Formula	Space group	Theory	ρλ along the most favorable axis [×10⁻¹⁶ Ω m²]
Cs4Ca8Co6Te3	P312, trigonal	ML-r2SCAN	64.8
Er2FeC6	Pbam	ML-r2SCAN	76
SrPdIn4	Pmma, orthorhombic	ML-r2SCAN	19.7
Y2Cu4AlGe3	P-4m2	ML-r2SCAN	14.3